# Learned estimates of DFT results (not first-principles results)

We ran ML-r2SCAN+rVV10 on the Al(001)/B-terminated aluminium diboride-structured TiB2(0001) interface (remark: this method failed a lab check) and found that its contact angle (CA) is 0 °.

We ran ML-r2SCAN on Pd2Sc2Si3 (Cmcm) and found that its widest gap in the phonon density of states is 29 cm⁻¹.